Estimated by a model fitted to DFT

crystal	system	functional	remark	transition level above valence band (+1/-3) [eV]
Hf0.5Zr0.5O2 in hafnia's polar orthorhombic form, with Hf and Zr in alternate (001) planes	nearest-neighbor pair of interstitial C and a K_Hf substitution	surrogate HSE06	shallow levels aren't counted	3.6